{"compound": "NbSe2–monolayer GaSe interface", "method": "ML-r²SCAN+rVV10", "unrelaxed work of separation [J/m²]": 0.26}
{"compound": "Ta2Se–monolayer HfSe2 interface", "method": "ML-r²SCAN+rVV10", "unrelaxed work of separation [J/m²]": 0.38}
{"compound": "TaSe2–monolayer MoTe2 interface", "method": "ML-r²SCAN+rVV10", "unrelaxed work of separation [J/m²]": 0.34}
{"compound": "TiC (100)–monolayer MoSSe (S side down) interface", "method": "ML-r²SCAN+rVV10", "unrelaxed work of separation [J/m²]": 0.48}
{"compound": "monolayer MoSSe (S side down) on Mg(0001)", "method": "ML-r²SCAN+rVV10", "unrelaxed work of separation [J/m²]": 0.70}
{"compound": "Re (0001)–monolayer α-In2Se3 (tetrahedral In down) interface", "method": "ML-r²SCAN+rVV10", "unrelaxed work of separation [J/m²]": 3.04}
{"compound": "monolayer SnS on TaC(100)", "method": "ML-r²SCAN+rVV10", "unrelaxed work of separation [J/m²]": 0.83}
{"compound": "Y (0001)–monolayer TiS3 interface", "method": "ML-r²SCAN+rVV10", "unrelaxed work of separation [J/m²]": 6.11}